According to ML-DFT-r2SCAN, Ti2VAl in P21/m has a Drude plasma energy ħΩ_p of 1.9 eV. At the ML-DFT-r2SCAN level, Rh2Ga2O in P4/mbm shows a Drude plasma energy ħΩ_p of 3.9 eV. At the ML-DFT-r2SCAN level, Ti3Ni4Zn in R-3m shows a Drude plasma energy ħΩ_p of 3.1 eV. According to ML-DFT-r2SCAN, Nb2Co3Ta in P63/mmc has a Drude plasma energy ħΩ_p of 2.3 eV. At the ML-DFT-r2SCAN level, Ti3MnAl2 in Cmmm shows a Drude plasma energy ħΩ_p of 2.0 eV. According to ML-DFT-r2SCAN, MoCrAlC in P63mc has a Drude plasma energy ħΩ_p of 2.7 eV. According to ML-DFT-r2SCAN, Rb4Y10GeP2S9 in I23 has a Drude plasma energy ħΩ_p of 2.3 eV. At the ML-r2SCAN+rVV10, from the Fermi surface level, Sc3Pd2 in R-3 shows a ⟨ħω_p⟩ of 1.9 eV. According to ML-DFT-r2SCAN, Y3VSi3Rh5 in Amm2 has a Drude plasma energy ħΩ_p of 2.2 eV. At the ML-r2SCAN+rVV10 level, IrPt3Cu8 in C2/m shows a Drude plasma energy ħΩ_p of 4.9 eV. At the ML-DFT-r2SCAN level, LiMnTe2 in Pnnm shows a Drude plasma energy ħΩ_p of 2.4 eV. At the ML-r2SCAN, from the Fermi surface level, WB2 in P6/mmm shows a ⟨ħω_p⟩ of 8.9 eV. At the ML-DFT-r2SCAN level, La2LuMg2ScIr4 in P-1 shows a Drude plasma energy ħΩ_p of 2.7 eV. According to ML-DFT-r2SCAN, Ca2ZnPtO6 in I4/m has a Drude plasma energy ħΩ_p of 1.5 eV. At the ML-DFT-r2SCAN level, LiZr2Mn2AlCo2 in P4mm shows a Drude plasma energy ħΩ_p of 2.2 eV. At the ML-DFT-r2SCAN level, Sc4Al5Zn in P4/mmm shows a Drude plasma energy ħΩ_p of 3.7 eV. According to ML-DFT-r2SCAN, La3Y6Sc3P8N4 in P-4m2 has a Drude plasma energy ħΩ_p of 0.9 eV. According to ML-DFT-r2SCAN, Rh4ZnAl3 in I4/mmm has a Drude plasma energy ħΩ_p of 5.2 eV. At the ML-DFT-r2SCAN level, Sc3CdC in Imma shows a Drude plasma energy ħΩ_p of 2.2 eV. At the ML-DFT-r2SCAN level, Fe2ZrCu in Fm-3m shows a Drude plasma energy ħΩ_p of 4.4 eV. At the ML-DFT-r2SCAN level, La15In5Ga8Cu10Au12 in P4/mmm shows a Drude plasma energy ħΩ_p of 2.8 eV. At the ML-DFT-r2SCAN level, MnMg6Cu in P4/mmm shows a Drude plasma energy ħΩ_p of 5.4 eV. According to ML-DFT-r2SCAN, RhRuP in P-62m has a Drude plasma energy ħΩ_p of 3.0 eV. According to ML-DFT-r2SCAN, YbPdAl2 in Cmcm has a Drude plasma energy ħΩ_p of 4.0 eV. According to ML-DFT-r2SCAN, EuRu2Si in Cmcm has a Drude plasma energy ħΩ_p of 2.8 eV. At the ML-DFT-r2SCAN level, SnAu4As in F-43m shows a Drude plasma energy ħΩ_p of 4.4 eV. At the ML-DFT-r2SCAN level, Sr5Ca10Co6B6 in Ibam shows a Drude plasma energy ħΩ_p of 1.7 eV. At the ML-DFT-r2SCAN level, Fe4Ni7Pt in P-1 shows a Drude plasma energy ħΩ_p of 5.3 eV. At the ML-DFT-r2SCAN level, Ca3Al3N in Fd-3m shows a Drude plasma energy ħΩ_p of 2.0 eV. At the ML-DFT-r2SCAN level, NaPd2Te3 in R3m shows a Drude plasma energy ħΩ_p of 2.6 eV. According to ML-DFT-r2SCAN, ScCu6Sn6 in P6/mmm has a Drude plasma energy ħΩ_p of 4.6 eV. At the ML-DFT-r2SCAN level, Li4Sc4PdPt in P-1 shows a Drude plasma energy ħΩ_p of 2.3 eV.